Machine-learning estimates, not calculations

## rock-salt tantalum(IV) carbide, vacancy-assisted diffusion of substitutional germanium on tantalum sites
ML-predicted DFT-r2SCAN results
migration barrier: 4.57 eV

## SnO2 [P42/mnm], Pt migration by the interstitial mechanism, rutile, charge +1
surrogate DFT-r2SCAN results
migration barrier: 0.62 eV

## diamond-cubic germanium, diffusion of interstitial antimony, q = 0
estimated DFT-HSE06 results
migration barrier: 0.75 eV

## Si2N2O [Cmc21], As migration by the interstitial mechanism, orthorhombic, charge +3
estimated DFT-HSE06 results
migration barrier: 0.96 eV

## diamond-cubic carbon, diffusion of interstitial iron, q = +2
ML-estimated DFT-r2SCAN results
migration barrier: 1.86 eV

## zinc-blende boron monoarsenide, diffusion of interstitial zirconium, q = +1
ML-estimated DFT-HSE06 results
migration barrier: 2.9 eV

## zinc-blende aluminium arsenide, vacancy-assisted diffusion of substitutional bromine on arsenic sites, q = -2
estimated DFT-r2SCAN results
migration barrier: 2.84 eV

## rhombohedral yttrium oxide fluoride, vacancy-assisted diffusion of substitutional rhenium on yttrium sites, q = -3
ML-DFT-r2SCAN results
migration barrier: 3.04 eV

## monoclinic hafnium(IV) oxide, vacancy-assisted diffusion of substitutional boron on hafnium sites, q = -5
estimated DFT-r2SCAN results
migration barrier: 2.38 eV

## In2O3 [Ia-3], Al migration by the interstitial mechanism, bixbyite, charge +1
ML-predicted DFT-HSE06 results
migration barrier: 1.37 eV

## 4H-carborundum, diffusion of interstitial lanthanum, q = +1
ML-predicted DFT-HSE06 results
migration barrier: 2.39 eV

## corundum aluminum(III) oxide, vacancy-assisted diffusion of substitutional phosphorus on oxygen sites, q = -1
ML-predicted DFT-r2SCAN results
migration barrier: 4.89 eV

## wurtzite zinc monoxide, vacancy-assisted diffusion of substitutional potassium on zinc sites, q = -3
ML-estimated DFT-HSE06 results
migration barrier: 1.52 eV

## zinc-blende gallium monophosphide, diffusion of interstitial bromine, q = +3
ML-estimated DFT-HSE06 results
migration barrier: 1.77 eV

## β-gallium sesquioxide, vacancy-assisted diffusion of substitutional zinc on gallium sites, q = -3
estimated DFT-HSE06 results
migration barrier: 2.26 eV

## cuprite red copper oxide, diffusion of interstitial chromium, q = +2
ML-estimated DFT-r2SCAN results
migration barrier: 0.78 eV

## SnO [P4/nmm], Hf migration by the interstitial mechanism, tetragonal, charge +4
ML-estimated DFT-r2SCAN results
migration barrier: 1.26 eV

## α-quartz germanium(IV) oxide, diffusion of interstitial boron, q = +3
ML-estimated DFT-r2SCAN results
migration barrier: 0.88 eV

## hexagonal boron nitride, diffusion of interstitial ruthenium, q = +1
ML-DFT-r2SCAN results
migration barrier: 0.51 eV

## hexagonal lanthanum sesquioxide, diffusion of interstitial palladium, q = 0
ML-DFT-r2SCAN results
migration barrier: 0.62 eV

## zinc-blende ZnSe, diffusion of interstitial lanthanum, q = +3
ML-predicted DFT-r2SCAN results
migration barrier: 1.33 eV

## rutile titanium(IV) oxide, vacancy-assisted diffusion of substitutional tantalum on titanium sites, q = -3
ML-DFT-r2SCAN results
migration barrier: 2.4 eV

## ordered ferroelectric hafnium zirconate, diffusion of interstitial manganese, q = 0
ML-DFT-HSE06 results
migration barrier: 1.87 eV

## zinc-blende cadmium(II) telluride, vacancy-assisted diffusion of substitutional antimony on cadmium sites, q = +1
ML-predicted DFT-r2SCAN results
migration barrier: 1.64 eV

## wurtzite beryllium monoxide, diffusion of interstitial ruthenium, q = +3
ML-predicted DFT-HSE06 results
migration barrier: 2.46 eV

## bixbyite scandium sesquioxide, vacancy-assisted diffusion of substitutional boron on scandium sites, q = -3
surrogate DFT-r2SCAN results
migration barrier: 2.25 eV

## tetragonal strontium titanium trioxide, diffusion of interstitial aluminum, q = +1
ML-estimated DFT-r2SCAN results
migration barrier: 1 eV

## fluorite-type calcium difluoride, diffusion of interstitial antimony, q = -1
ML-predicted DFT-r2SCAN results
migration barrier: 0.71 eV

## fluorite-type cobalt disilicide, vacancy-assisted diffusion of substitutional lithium on cobalt sites
ML-predicted DFT-r2SCAN results
migration barrier: 2.61 eV

## zinc-blende ZnTe, diffusion of interstitial iodine, q = -1
estimated DFT-r2SCAN results
migration barrier: 0.88 eV

## diamond-cubic elemental silicon, diffusion of interstitial indium, q = 0
ML-predicted DFT-r2SCAN results
migration barrier: 1.11 eV

## rhombohedral lanthanum aluminium oxide, diffusion of interstitial boron, q = -1
surrogate DFT-r2SCAN results
migration barrier: 1.85 eV